# Output of a DFT surrogate for possibly hypothetical materials (not first-principles results)

According to ML-r²SCAN+rVV10, orthorhombic Ca2Si(001) grown on ZrBi(001) [I4_1md] (remark: this method failed a lab check) has a work of separation (WoS) of 2.00 J m⁻².

At the ML-r²SCAN level, monoclinic barium gallate (space group Cm, No. 8) shows a r2SCAN-BTE orientationally averaged lattice thermal conductivity at 300 K in the isotopically pure limit of 1.74 W m-1 K-1.

According to ML-r²SCAN+rVV10, Cmcm La3TaO7(001) on P42/mnm MgF2(100) (remark: this method failed a lab check) has a work of separation (WoS) of 1.04 J m⁻².

At the ML-r²SCAN level, tetragonal Zr8Sr3B12C6 (space group I4/mcm, No. 140) shows a modulus of rigidity (G) of 114 GPa.

At the ML-r²SCAN level, orthorhombic Ca2InGeRuN5 (space group C222_1, No. 20) shows an ε_elec from r2SCAN of 8.8.

According to ML-r²SCAN, orthorhombic CrY3Se6 (space group Pnnm, No. 58) has an effective mass of a hole (m*h) of 0.53 m₀.

At the ML-r²SCAN+rVV10 level, a (20-1)-oriented monoclinic AlPSe2S2 surface (space group C2, No. 5) shows an ionization potential of 6.16 eV.

According to ML-r²SCAN, rhombohedral Ni5Ge42Sb6 (space group R3, No. 146) has an average linear thermal expansion coefficient at 300 K of 7.8 ×10⁻⁶ K⁻¹.

According to ML-RPBE, a (102)-oriented tetragonal Pd2TiZn surface (space group P4/mmm, No. 123) has a CO adsorption energy (RPBE) of -1.33 eV.

According to ML-HSE06+SOC, the interface of GaP with AlSb0.5As0.5 (substrate: GaSb(001)) (remark: this method failed a lab check) has a ΔEv (GaP relative to AlAs0.5Sb0.5) of 0.17 eV.

According to ML-r²SCAN+rVV10, non-crystalline Hf0.94La0.06O0.94N0.68 (remark: a learned potential made the glass) has a mass density of 9.77 g cm⁻³.

According to ML-r²SCAN with HSE06 band edges, Nb3Pt on ZnTe(110) (remark: this method failed a lab check) has an electron Schottky barrier of 1.04 eV.

According to ML-r²SCAN+rVV10, cubic ErSb(100) grown on fcc Al(100) (remark: this method failed a lab check) has a work of separation (WoS) of 1.12 J m⁻².

According to ML-HSE, a (110)-oriented monoclinic Na2Si7As6 surface (space group P2_1/m, No. 11) (from the bulk band edges) has an ionization potential of 4.66 eV.

At the ML-r²SCAN+rVV10 with HSE06 band edges level, Im-3m Cr(110) on P21/m ZrSe3(001) (remark: this method failed a lab check) shows an electron Schottky barrier of 0.00 eV.

According to ML-r²SCAN+rVV10 with HSE06 band edges, Pnma TiSi(210) on Fm-3m LiBr(100) (remark: this method failed a lab check) has an electron Schottky barrier of 2.82 eV.

At the ML-r²SCAN+rVV10 with HSE06 band edges level, a cubic GaAs(100)/monoclinic CaGa4O7(20-1) junction shows a ΔEv (GaAs relative to CaGa4O7) of 3.01 eV.

According to ML-r²SCAN+rVV10 with HSE06 band edges, the Pt3Sn(111)/ZrSe3 monolayer junction (remark: this method failed a lab check) has an electron Schottky barrier of 0.29 eV.

According to ML-r²SCAN, monoclinic SnRh2Y2 (space group C2/c, No. 15) has a K0 of 106 GPa.

According to ML-HSE, trigonal calcium zirconate (space group P321, No. 150) has a predicted Eg of 5.90 eV.

At the ML-r²SCAN+rVV10 level, non-crystalline ZrO2–HfO2–Y2O3 (76.6 mol% ZrO2, 17 mol% HfO2, 6.4 mol% Y2O3) (remark: a learned potential made the glass) shows a modulus of elasticity of 139 GPa.

At the ML-r²SCAN level, the interface between Zn and In2AsP(110) shows an interfacial energy per unit area (γ_int) of 0.58 J m⁻².

At the ML-r²SCAN+rVV10 level, non-crystalline Al2O3–SiO2–ZrO2 (27.4 mol% Al2O3, 36.9 mol% SiO2, 35.7 mol% ZrO2) (remark: a learned potential made the glass) shows a mass density of 3.58 g cm⁻³.

According to ML-r²SCAN+U, a neutral missing vanadium atom (Va_V) in tetragonal VFeSbO6 (space group P4_2nm, No. 102) (V-rich chemical potentials) has a formation energy E_f of 9.60 eV.